Surrogate-model predictions for real and hypothetical materials (not simulated directly)

With ML-r2SCAN meta-GGA, we obtain for InMn$_{16}$Ni$_{4}$Sn (R3) a states at the Fermi level of 0.625 per eV per atom.
Calculations on CaMg5Rh6 (Pm) with ML-r2SCAN meta-GGA yield a states at the Fermi level of 0.507 per eV per atom.
With ML-r2SCAN meta-GGA, we obtain for CuFePd$_{3}$Rh (Pbam) a states at the Fermi level of 0.546 per eV per atom.
Calculations on AuCLa$_{2}$Ni (P4/mmm) with ML-r2SCAN meta-GGA yield a states at the Fermi level of 0.74 per eV per atom.